Estimates, from a fitted model

Columns: ML-estimated highest Γ-point phonon frequency [THz]; ML-estimated thermal conductivity κ [W/(m K)]
NaBr<sub>0.5</sub>Cl<sub>0.5</sub> 5.22 2.8
AsNO 30.0 12
La3In3.76GeN0.24 7.20 1.4
YBrN 25.2 4.2
Rb<sub>4</sub>NaSmZrCl<sub>12</sub> 9.69 0.51
Sm<sub>2</sub>CaAl<sub>2</sub>O<sub>7</sub> 22.4 3.3
Ca<sub>2</sub>TiPtO<sub>6</sub> 23.2 3.4
HoAsS<sub>4</sub> 13.1 2.2
Ru<sub>0.95</sub>Ti<sub>0.05</sub>O<sub>2</sub> 22.2 19
GdY<sub>3</sub>(BO<sub>3</sub>)<sub>4</sub> 37.6 4.2
Fe<sub>2.65</sub>Ti<sub>0.35</sub>O<sub>4</sub> 20.7 4.5
LuDyO<sub>2</sub>(O<sub>2</sub>) 24.0 2.8
cubic Sr<sub>2</sub>W<sub>2</sub>O<sub>7</sub> (Fd-3m) 23.3 13
monoclinic Ba<sub>6</sub>SeS<sub>5</sub> (C2/m) 6.07 3.0
K<sub>2</sub>PtF<sub>4</sub> 15.6 1.4
K<sub>2</sub>TiZnO<sub>4</sub> 23.8 2.1
LiVBr<sub>4</sub>O 23.8 0.8
orthorhombic MgPbN<sub>2</sub> (Pna2<sub>1</sub>) 19.2 17
monoclinic IrSiS (P2<sub>1</sub>/c) 16.5 18
InSb<sub>0.09</sub>P<sub>0.91</sub> 9.69 15
Fe<sub>2.63</sub>Ti<sub>0.37</sub>O<sub>4</sub> 20.8 4.4
In<sub>2</sub>SnBr<sub>3</sub> 4.68 0.55
Ba<sub>2</sub>S<sub>2</sub>O<sub>7</sub> 33.7 2.5
cubic Na<sub>3</sub>NbS<sub>4</sub> (P-43m) 13.0 1.4
MgSO<sub>3</sub> 32.1 3.8
LiNO2 41.3 2.5
CdC<sub>12</sub> 49.2 80
CrSiO3 30.2 4.9
Ni1.94Mg0.06GeO4 23.0 10
Sr<sub>9</sub>Ge<sub>3</sub>N<sub>2</sub> 9.77 0.8
Nd<sub>4</sub>N<sub>5</sub> 19.3 3.4
Rb<sub>4</sub>Cd<sub>3</sub>Br<sub>10</sub> 5.61 0.53